Machine-learning estimates, not calculations

We ran ML-estimated r²SCAN+rVV10 on rhombohedral RbSmSe<sub>2</sub>(0001) on a rhombohedral B(10-11) substrate and found that its W<sub>sep</sub> is 0.6 J/m^2.
When cubic LaNi<sub>2</sub>(111) on an orthorhombic Bi<sub>2</sub>TeO<sub>6</sub>(110) substrate is calculated with ML-estimated r²SCAN+rVV10 (remark: this method failed a lab check: work of separation), the W<sub>sep</sub> is 4.5 J/m^2.
We ran ML-estimated r²SCAN+rVV10 on tetragonal Cu<sub>2</sub>ZnSnS<sub>4</sub>(100) on a tetragonal NiSi<sub>3</sub>P<sub>4</sub>(100) substrate and found that its W<sub>sep</sub> is 2.3 J/m^2.
We ran ML-estimated r²SCAN+rVV10 on C-terminated antiperovskite-structured Ti<sub>3</sub>AlC(001) with an Os(0001) overlayer (remark: this method has passed no lab check, and failed one on pairs that react) and found that its W<sub>sep</sub> is 4.7 J/m^2.
When cubic TaC(100) on a hexagonal Nb<sub>3</sub>S<sub>4</sub>(10-10) substrate is calculated with ML-estimated r²SCAN+rVV10, the W<sub>sep</sub> is 1.9 J/m^2.
We ran ML-estimated r²SCAN+rVV10 on rock salt-structured LiCl(001) with an Y(0001) overlayer (remark: this method failed a lab check: a work of adhesion's change between two substrates) and found that its W<sub>sep</sub> is 0.5 J/m^2.
We ran ML-estimated r²SCAN+rVV10 on FeSi-structured CoSi(110) with a Cr(110) overlayer (remark: this method has passed no lab check, and failed one on pairs that react) and found that its W<sub>sep</sub> is 3.7 J/m^2.
We ran ML-estimated r²SCAN+rVV10 on P6/mmm AlB2(0001) on P-6m2 TaN(10-11) and found that its W<sub>sep</sub> is 4.5 J/m^2.
When Pnma TcP3(100) on 4H SiC(0001)A is calculated with ML-estimated r²SCAN+rVV10, the W<sub>sep</sub> is 3.5 J/m^2.
When Sr-terminated orthorhombic perovskite-structured SrHfO<sub>3</sub>(010) with a Sn(100) overlayer is calculated with ML-estimated r²SCAN+rVV10 (remark: this method failed a lab check: a work of adhesion's change between two substrates), the W<sub>sep</sub> is 0.7 J/m^2.
When hexagonal CuS(0001) on an orthorhombic Cu<sub>2</sub>CdGeS<sub>4</sub>(010) substrate is calculated with ML-estimated r²SCAN+rVV10 (remark: this method failed a lab check: work of separation), the W<sub>sep</sub> is 0.8 J/m^2.
We ran ML-estimated r²SCAN+rVV10 on orthorhombic TaNi<sub>3</sub>(010) on a cubic MgPd(100) substrate and found that its W<sub>sep</sub> is 3.8 J/m^2.
When I4/mmm TiGa3(101) on Pm-3m HoTl(111) is calculated with ML-estimated r²SCAN+rVV10, the W<sub>sep</sub> is 2.6 J/m^2.
We ran ML-estimated r²SCAN+rVV10 on cubic MgPd(111) on a GaSe(0001) [P-6m2] substrate (remark: this method failed a lab check: work of separation) and found that its W<sub>sep</sub> is 0.9 J/m^2.
We ran ML-estimated r²SCAN+rVV10 on cubic CoGa(110) on a cubic Y<sub>2</sub>C<sub>3</sub>(100) substrate and found that its W<sub>sep</sub> is 2.2 J/m^2.
When hexagonal Li<sub>3</sub>P(10-10) on a tetragonal Rb<sub>2</sub>HgO<sub>2</sub>(101) substrate is calculated with ML-estimated r²SCAN+rVV10, the W<sub>sep</sub> is 0.7 J/m^2.
When tetragonal TiAlN<sub>2</sub>(110) [rock salt (100)] on a cubic HfRu(100) substrate is calculated with ML-estimated r²SCAN+rVV10, the W<sub>sep</sub> is 3.2 J/m^2.
When P41212 Ti5Si4(001) on P-6m2 NbN(10-12) is calculated with ML-estimated r²SCAN+rVV10, the W<sub>sep</sub> is 4.1 J/m^2.
We ran ML-estimated r²SCAN+rVV10 on cubic Rh(100) on an orthorhombic Pb<sub>2</sub>OClF(010) substrate (remark: this method failed a lab check: work of separation) and found that its W<sub>sep</sub> is 1 J/m^2.
When orthorhombic Ni<sub>2</sub>Si(001) on an orthorhombic Cs<sub>2</sub>P<sub>3</sub>(100) substrate is calculated with ML-estimated r²SCAN+rVV10 (remark: this method failed a lab check: work of separation), the W<sub>sep</sub> is 1.2 J/m^2.
We ran ML-estimated r²SCAN+rVV10 on Pm-3m BaMoO3(100) on P-3m1 Sc2C(0001) and found that its W<sub>sep</sub> is 3 J/m^2.
We ran ML-estimated r²SCAN+rVV10 on Ti-terminated 211 MAX-structured Ti<sub>2</sub>GaC(0001) with a Pt(001) overlayer (remark: this method has passed no lab check, and failed one on pairs that react) and found that its W<sub>sep</sub> is 6.7 J/m^2.
We ran ML-estimated r²SCAN+rVV10 on cubic VRh<sub>3</sub>(111) on a hexagonal BeO(0001)A substrate (remark: this method failed a lab check: work of separation) and found that its W<sub>sep</sub> is 2.6 J/m^2.
When tetragonal Cu<sub>2</sub>CdSnTe<sub>4</sub>(001) on a tetragonal Ba<sub>2</sub>CaWO<sub>6</sub>(110) substrate is calculated with ML-estimated r²SCAN+rVV10, the W<sub>sep</sub> is 1 J/m^2.
When monoclinic ZrTe<sub>3</sub>(001) on a cubic Ti<sub>2</sub>C(100) substrate is calculated with ML-estimated r²SCAN+rVV10, the W<sub>sep</sub> is 2.1 J/m^2.
We ran ML-estimated r²SCAN+rVV10 on Fm-3m Cu(100) on Im-3 IrSb3(110) (remark: this method failed a lab check: work of separation) and found that its W<sub>sep</sub> is 2.1 J/m^2.
We ran ML-estimated r²SCAN+rVV10 on monoclinic HfS<sub>3</sub>(001) on a rhombohedral RbTbS<sub>2</sub>(10-14) substrate and found that its W<sub>sep</sub> is 0.3 J/m^2.
We ran ML-estimated r²SCAN+rVV10 on P42/n Zr3Si(100) on Cmc21 Cs2S3(010) (remark: this method failed a lab check: work of separation) and found that its W<sub>sep</sub> is 1.4 J/m^2.
We ran ML-estimated r²SCAN+rVV10 on orthorhombic perovskite-structured CaZrO<sub>3</sub>(001) with a Ni(001) overlayer (remark: this method failed a lab check: a work of adhesion's change between two substrates) and found that its W<sub>sep</sub> is 1.7 J/m^2.
When orthorhombic IrSi(101) on a cubic Al(111) substrate is calculated with ML-estimated r²SCAN+rVV10, the W<sub>sep</sub> is 2.7 J/m^2.
When tetragonal Sn(101) on a hexagonal V<sub>2</sub>AlC(10-10) substrate is calculated with ML-estimated r²SCAN+rVV10, the W<sub>sep</sub> is 1.8 J/m^2.
We ran ML-estimated r²SCAN+rVV10 on I4/mmm Pt2Si(101) on Pmmn TaNi3(010) and found that its W<sub>sep</sub> is 3.9 J/m^2.